Estimates, from a fitted model

# ML-estimated heat conductivity [W/(m K)]; ML-estimated average atomic volume [Å³]
TlNdO2 (thallium neodymium oxide), 1.62, 18.31
GaSiTe3, 1.06, 29.6
Cu3NbS3.69Se0.31, 3.16, 20.4
AgRuSb (silver ruthenium antimonide), 13.2, 17.97
Hf0.98W0.02Cl3.1, 2.67, 27.6
RbAg5O3, 0.89, 18.82
Ba5Te6Ga2, 0.81, 38.6
LiFeS2 (lithium iron sulfide), 7.7, 19.40
Sn0.96Sb0.04Te, 3.06, 31.7
intermetallic Mg2Bi2Ir, 8.0, 23.7
SrPt0.9Sn0.1O3 (strontium platinum tin oxide) (space group #62), 2.81, 12.60
intermetallic LiCdBi, 2.51, 25.6
Ca2Pd(OF)2 (space group I4/mmm), 4.37, 13.31
CoDyOI2, 1.49, 25.2
In0.9Y0.1Se (indium yttrium selenide), 1.11, 27.5
RbInW1.8Mo0.2O8, 2.44, 18.56
MnP2Br12, 0.93, 32.7
PrTaO4 (praseodymium tantalum oxide) (space group #13), 2.82, 13.34
Ca0.58Sr0.42F2 (calcium strontium fluoride) (space group #225), 4.34, 14.79
Zr2Se3 (zirconium selenide), 6.8, 22.6
BaCoAs (barium cobalt arsenide) (space group #216), 2.01, 24.2
Rb4PbCl6, 0.473, 33.9
OPd4 (space group #205), 16.7, 13.40
Cs3La3ZnCl14 (cesium lanthanum zinc chloride), 0.68, 31.2
Lu4CdRu4Se15 (lutetium cadmium ruthenium selenide), 1.20, 22.2
Li2Ge4S9 (space group #165), 2.44, 21.8
Na2.88K0.12GaP2 (sodium potassium gallium phosphide), 1.73, 22.9
CsNa2I3 (cesium sodium iodide), 0.67, 40.6
Ca2Tl3Br7 (calcium thallium bromide), 0.429, 33.4
Al4Co5Pt, 37.4, 12.08
intermetallic GaNbFe2, 15.0, 13.05
GdCuP2, 18.2, 17.38